Mg2As3Se in P21/m
functional: ML-r2SCAN
shear modulus μ: 25.2 GPa

amorphous Ge13S87
functional: an ML model of a learned potential
density (d): 2.15 g/cc

Ti12Ag2O25 in P1
functional: ML-HSE06
remark: without LO-TO splitting
top zone-centre optical mode: 924 cm⁻¹

NiCo in Pnma
functional: ML-r2SCAN
ωp: 6.52 eV

NiCu8 in I4/mmm
functional: ML-r2SCAN
shear modulus μ: 60 GPa

Sr5Ge2N6 in C2/c, strontium-site phosphorus (P_Sr), defect formation energy minimized over growth conditions
functional: ML-r2SCAN with HSE06 band edges
remark: further charges may be stable
E_form (EF at midgap): 2.22 eV

monolayer α-In2Se3 (octahedral In down) on Ga(010)
functional: ML-r2SCAN+rVV10
work of separation without relaxation: 1.82 J/m²

(10-10)-oriented Sc5Si3C surface in P63/mcm
functional: ML-LDA
surface energy per unit area: 1.71 J/m²

(001)-oriented Ga2TaRb12O21 surface in P4mm
functional: ML-r2SCAN
surface energy per unit area: 0.26 J/m²

Y4Si3S12 in R3c, temperature: 300 K
functional: ML-r2SCAN
isotopically pure lattice thermal conductivity: 0.58 W/(m K)

strontium titanium oxide in P1, oxygen-site fluorine (F_O)
functional: ML-r2SCAN with HSE06 band edges
remark: further charges may be stable
transition level ε(+/0) measured from the VBM: 3.44 eV

β-In0.25Al0.75GaO3/β-Al1.25In0.25Ga0.5O3 heterostructure (substrate: β-Al0.5Ga1.5O3(001))
functional: an ML model of a dielectric-dependent hybrid + spin-orbit coupling
remark: this method failed a lab check
valence band step from β-Al1.25In0.25Ga0.5O3 to β-Al0.75In0.25GaO3: 0.19 eV